According to ML-r²SCAN, CaAu3HgBi in R3m has an absorption cross section per unit volume of a small sphere in water from 400 to 700 nm of 15 μm²/μm³.